# ML estimates for known or invented materials (not first-principles results)

AlN(0001) with a SrSi overlayer | ML-r²SCAN with HSE06 band edges (remark: this method failed a lab check) | n-type Schottky barrier height 1.55 eV
GaN(0001̄) with a MgRh overlayer | ML-r²SCAN with HSE06 band edges (remark: this method failed a lab check) | n-type Schottky barrier height 1.47 eV
Si(100) with an YB₂ overlayer | ML-r²SCAN with HSE06 band edges (remark: this method failed a lab check) | n-type Schottky barrier height 0.36 eV
Ge(111) with a TaRu overlayer | ML-r²SCAN with HSE06 band edges (remark: this method failed a lab check) | n-type Schottky barrier height 0.61 eV
ZnO(0001) with a RhPb₂ overlayer | ML-r²SCAN with HSE06 band edges (remark: this method failed a lab check) | n-type Schottky barrier height -0.53 eV
Si(111) with a RhBi overlayer | ML-r²SCAN with HSE06 band edges (remark: this method failed a lab check) | n-type Schottky barrier height 0.59 eV
CdTe(110) with a LaZn₄ overlayer | ML-r²SCAN with HSE06 band edges (remark: this method failed a lab check) | n-type Schottky barrier height -0.04 eV
ZrNi2Ga on 4H-SiC(0001) | ML-r²SCAN with HSE06 band edges (remark: this method failed a lab check) | n-type Schottky barrier height 1.05 eV